Estimates for ideal, clean interfaces

With ML-predicted r2SCAN+rVV10, we obtain for cubic Nb(110)/orthorhombic Ag2SeO4(011) (remark: this method failed a lab check: work of separation) a work of interfacial separation of 4.4 J/m².
Calculations on orthorhombic ZrSi2(010)/hexagonal Dy(10-11) with ML-predicted r2SCAN+rVV10 yield a work of interfacial separation of 3.35 J/m².
With ML-predicted r2SCAN+rVV10, we obtain for I4/m Zr5Te4(110) on P4/mbm Nb3Si2(100) a work of interfacial separation of 1.93 J/m².
Calculations on rhombohedral Bi(0001)/cubic Mo(100) with ML-predicted r2SCAN+rVV10 yield a work of interfacial separation of 2.57 J/m².
With ML-predicted r2SCAN+rVV10, we obtain for tetragonal SrS2(112)/tetragonal Tb2O2Te(103) a work of interfacial separation of 0.86 J/m².
Calculations on hexagonal Er(0001)/rhombohedral BaGeF6(11-20) with ML-predicted r2SCAN+rVV10 (remark: this method failed a lab check: work of separation) yield a work of interfacial separation of 2.96 J/m².
With ML-predicted r2SCAN+rVV10, we obtain for cubic Ir(110)/cubic PaN(100) a work of interfacial separation of 4.54 J/m².
Calculations on TaN(10-11) [P-62m]/orthorhombic Bi2TeO6(010) with ML-predicted r2SCAN+rVV10 (remark: this method failed a lab check: work of separation) yield a work of interfacial separation of 3.75 J/m².